Estimated by a model fitted to DFT

| Crystal | Symmetry | Case | Theory | Remark | Result |
|---|---|---|---|---|---|
| monoclinic ZrO2 | P21/c | Ca on Zr's site next to I on O's site | ML-HSE06 | - | binding energy (positive if they attract) (Ca_Zr(0) + I_O(+1) → Ca_Zr–I_O(+1)) 1.48 eV |
| HfSiO4 | I41/amd | V_Hf–C_Hf center | surrogate HSE06 | shallow levels aren't counted | transition level above valence band (-2/-4) 2.3 eV |
| wurtzite GaN | - | Sc_i migration, q=+3 | ML-r²SCAN | - | migration barrier 1.56 eV |
| wurtzite ZnO | - | Cu_Zn–Cu_Zn center | estimated HSE06 | shallow levels aren't counted | transition level above valence band (+1/0) 0.23 eV |